MgGeO3 [Cmcm], (131) surface, from the bulk band edges / ML-HSE06 / VBM depth below vacuum 7.9 eV
interface between Sb3W and amorphous SiO2 / ML-r2SCAN (remark: a learned potential made the glass; this method failed a lab check) / effective workfunction Φ_eff 4.5 eV
WSe3(001) surface [P21/c, no. 14] / ML-r2SCAN / r2SCAN-calculated carbon adsorption energy ΔE_C 4.5 eV
a-SiO2/(Ho,P)Ox/a-HfO2 (Ho:P = 75:25 in the interlayer) / ML-r2SCAN (remark: a learned potential made the glass; this method failed a lab check; the HfO2 is largely crystalline) / threshold voltage shift -0.32 V
Ca2CuAu3Ga4 [P-4m2, no. 115] / ML-r2SCAN / formation energy from the elements -0.5 eV per atom
Ba2Sr4N3I3 [P-3m1, no. 164] / ML-HSE06 / electronic contribution to the dielectric constant 4.9
InGa3S4 [P3m1, no. 156] / ML-HSE06 / electronic contribution to the dielectric constant 6.0
BaRhIr2Ga4 [R-3m], (0001) surface / ML-r2SCAN / γ_surf 0.8 J m⁻²